Estimates, from a fitted model

# ML-estimated thermal conductivity [W/(cm K)]; ML-estimated Debye temperature θ_D [K]; ML-estimated formation enthalpy [eV atom⁻¹]; ML-estimated melting point [kelvins]; ML-estimated atomic volume [Å³]
cesium cadmium chloride (Cs7Cd3Cl13) = 0.0070 138 -1.99 803 34.3
NaNbTe3 (R3c) = 0.0070 150 -0.62 1007 29.3
SbAsPd = 0.073 278 -0.38 1054 20.2
Rb2CO4 = 0.0102 196 -1.63 817 17.72
BaH2Se2O6 (P-1) = 0.0128 246 -1.48 787 14.39
intermetallic YbFe2Bi2 = 0.055 166 -0.22 1181 21.9
ruthenium lead oxide (RuPb3O8) = 0.0341 301 -1.02 1309 13.10
Mg4GeRu3O12 = 0.0432 563 -2.06 1653 10.14
zinc indium sulfide (Zn0.98In0.02S) = 0.125 338 -1.04 1847 19.93
In2CuGe4O12 = 0.0471 421 -1.82 1538 12.82
Ta3VSe6 = 0.0203 254 -0.94 1691 19.74
NbSbCu = 0.098 280 -0.24 1473 17.56
cadmium zinc selenide (Cd0.02Zn0.98Se) = 0.095 274 -0.85 1709 22.8
GeTe3C = 0.0153 144 0.25 662 28.9
Ba3NdRhO6 (R-3c) = 0.0120 326 -2.75 1980 16.43
RbNa8P6In3 = 0.0139 283 -0.53 1018 24.6
Sr(HO)2 = 0.081 337 -2.01 1016 11.96
copper aluminum gallium telluride (CuAl0.1Ga0.9Te2) = 0.0462 227 -0.37 1103 26.9
Sc2Zr2O7 (Fd-3m) = 0.0240 638 -3.79 2430 12.02
Sr0.2425Ca0.7275Fe0.02Mg0.005SiO3 = 0.0281 565 -3.36 1689 12.85
LiBiTe2 = 0.0070 175 -0.54 1005 28.9
lithium iron chloride (Li2FeCl4) = 0.0125 285 -1.72 755 19.70
magnesium chromium selenide (MgCr2Se4) = 0.0329 266 -0.93 1541 21.6
cesium indium antimonide (Cs3InSb2) = 0.0060 112 -0.54 857 46.0